Values estimated by a neural network for possibly hypothetical materials (not first-principles results)

We ran ML-r2SCAN on YIr3Al8 (R3m) and found that its ⟨ε_2^inter⟩ (800–2500 nm) is 22.1. When YHgInS4 (Imma) is calculated with ML-r2SCAN and r2SCAN+rVV10, the highest infrared-active longitudinal optical mode frequency is 343 cm^-1. When Mn3TeO8 (No. 1) is calculated with ML-r2SCAN+U, the electron DOS mass m_de is 3.5 m0. We ran ML-r2SCAN on NdHo3S6 (No. 11) and found that its E-modulus is 98 GPa. We ran ML-r2SCAN+rVV10 shifted to the HSE06 gap on Rb2SrBeBr6 (No. 14) and found that its direct absorption coefficient at 589 nm is 0.0 per μm. We ran ML-r2SCAN on Y2Zr2Ga2Fe3 (Cmce) and found that its second-order elastic constant C12 is 66 GPa. We ran ML-r2SCAN shifted to the HSE06 gap on Al3RuO6 (No. 167) and found that its estimated excess of the optical onset over the energy gap is 0.087 eV. When Mg5ZrIr6 (No. 65) is calculated with ML-r2SCAN, the modulus of hydrostatic compression is 165 GPa.